Surrogate-model predictions for known or invented materials:

- BiSnIr2La (space group P4/nmm): ML-r2SCAN reflectance (650 nm) 48.1 %